orthorhombic CuYC (Cmcm), paired Cu-on-Y and Y-on-Cu antisites, charge: 0 | ML-r2SCAN+rVV10 | site-exchange energy for two neighboring atoms: 3.9 eV
monoclinic Ta$_3$LiO$_8$ (C2/c), paired Li-on-Ta and Ta-on-Li antisites, charge: 0 | ML-r²SCAN | site-exchange energy for two neighboring atoms: 2.0 eV
rhombohedral ordered Mg$_{0.5}$Cd$_{0.5}$F$_3$ (R3), paired Cd-on-Mg and Mg-on-Cd antisites, charge: 0 | ML-r2SCAN+U | site-exchange energy for two neighboring atoms: 0.2 eV
Mg2V2O7 (P-1), Mg and V on each other's sites, charge: 0 | ML-r²SCAN | site-exchange energy for two neighboring atoms: 2.8 eV
monoclinic Al$_3$LuO$_6$ (C2/c), paired Al-on-Lu and Lu-on-Al antisites, charge: 0 | ML-r²SCAN | site-exchange energy for two neighboring atoms: 2.5 eV
MoPd (Pmma), Mo and Pd on each other's sites, charge: 0 | ML-r²SCAN | site-exchange energy for two neighboring atoms: 0.9 eV
trigonal SnTe$_2$ (P$\bar{3}$m1), paired Te-on-Sn and Sn-on-Te antisites, charge: 0 | ML-r2SCAN+rVV10 | site-exchange energy for two neighboring atoms: 1.4 eV
orthorhombic FeCu$_2$S$_3$ (Pnma), paired Fe-on-S and S-on-Fe antisites, charge: 0 | ML-r2SCAN+rVV10 | site-exchange energy for two neighboring atoms: 3.5 eV
hexagonal Ni$_5$Ba (P6/mmm), paired Ba-on-Ni and Ni-on-Ba antisites, charge: 0 | ML-r²SCAN | site-exchange energy for two neighboring atoms: 4.6 eV
monoclinic Li$_3$P$_{11}$ (Cm), paired Li-on-P and P-on-Li antisites, charge: 0 | ML-r²SCAN | site-exchange energy for two neighboring atoms: 1.8 eV
monoclinic W$_6$Ir$_2$Ni$_2$ReMnHf$_4$ (C2), paired Mn-on-Hf and Hf-on-Mn antisites, charge: 0 | ML-r²SCAN | site-exchange energy for two neighboring atoms: 1.0 eV
trigonal Be$_3$Cu$_2$Pd (P$\bar{3}$m1), paired Cu-on-Pd and Pd-on-Cu antisites, charge: 0 | ML-r²SCAN | site-exchange energy for two neighboring atoms: 0.0 eV
tetragonal AgAsO (P4/mmm), paired As-on-Ag and Ag-on-As antisites, charge: 0 | ML-r²SCAN | site-exchange energy for two neighboring atoms: 1.6 eV
tetragonal CdMnSr$_2$As$_2$F$_2$ (P4/nmm), paired As-on-Mn and Mn-on-As antisites, charge: 0 | ML-r²SCAN | site-exchange energy for two neighboring atoms: 4.8 eV
orthorhombic AlZnSN (Pmc2$_1$), paired Al-on-Zn and Zn-on-Al antisites, charge: 0 | ML-r²SCAN | site-exchange energy for two neighboring atoms: 0.8 eV
hexagonal NaGeAs (P6$_3$mc), paired Na-on-Ge and Ge-on-Na antisites, charge: 0 | ML-r²SCAN | site-exchange energy for two neighboring atoms: 1.7 eV